# A fitted model's guesses (not calculations)

[ML-r2SCAN+rVV10] amorphous Si56B17Al16Ca11 oxynitride with 36% N (remark: a learned potential made the glass): mass density (ρ) = 2.6 g/cm3